Estimates, from a fitted model

Each compound, then its ML-estimated energy gap [eV]
K2AgPS4: 2.8
Sn0.6Ga0.4O2 (P42/mnm, no. 136): 3.8
Zn0.63Cd0.37O: 2.7
Zn2C: 1.3
Bi1.6In0.4S3 (R-3m, no. 166): 1.0
Cd0.9Hg0.1Te: 1.1
CsTb0.2Y0.8S2: 3.7
Sn0.99Y0.01O2 (P42/mnm, no. 136): 3.8
RuSi0.2Ge0.8: 0.18
NaDyZnTe3 (Cmcm): 1.6
KAsS2: 2.2
Cd8B4.25Ru0.75O15F: 2.7
NaCeSe3: 1.6
NiGa2Te4: 0.56
Cs1.99Ag0.01HgS2H4O2: 2.9
BaKZn3As3: 0.77
CaSr2Si2O7: 6.9
Sb2O0.35S2.65: 1.7
SrPd(ClO3)4: 2.6
CsNbCrO6: 2.2
Ag2Cd(SeO3)2: 3.4
Gd0.8Sc1.2Se3: 1.2
Al6.96In0.04Sb3As4: 1.7
ordered Zn0.5Cd1.5SeCl2: 2.8